* amorphous Ge0.28As0.27Te0.09Se0.36: an ML model of a learned potential specific mass 4.56 g/cm3
* C12H12F4O8Zn (P-1): ML-r2SCAN and r2SCAN+rVV10 low-frequency dielectric constant 4.06
* Mg2Ge2AsP3 (C2), point defect O_P: ML-HSE06 (remark: further charges may be stable) (−1/0) acceptor level above the valence band 1.01 eV
* NaNb6Cl19 (sodium niobium chloride) (Pmma), (001) face: ML-r2SCAN+rVV10 valence band maximum below the vacuum level 5.52 eV
* amorphous Hf65Ti19Pd16 oxide: ML-r2SCAN+rVV10 (remark: a learned potential made the glass) formation energy E_f -3.31 eV/atom
* Li6ScIn2O6F3 (C2/m): ML-HSE06 estimated Eg 4.91 eV
* BaCaGa4O8 (barium calcium gallium oxide) (Imm2), point defect La_Ba: ML-HSE06 (remark: further charges may be stable) (−1/0) acceptor level above the valence band 4.78 eV
* amorphous As–Te–S (10 at.% As, 60 at.% Te and 30 at.% S): ML-r2SCAN+rVV10 (remark: a learned potential made the glass) formation energy E_f 0.10 eV/atom
* NaTlS2 (R-3m): ML-r2SCAN (remark: without LO-TO splitting) highest-frequency Γ mode without LO–TO splitting 262 cm⁻¹
* Y25Sb5Te8Se12 (R3m): ML-r2SCAN formation energy -1.73 eV/atom
* I41/amd TiO2(112) on P21/c Ca3WO6(010): ML-r2SCAN+rVV10 with HSE06 band edges valence band offset of TiO2 with respect to Ca3WO6 0.31 eV
* Sc2RuAl (P4/mmm), (102) surface: ML-r2SCAN WF 3.92 eV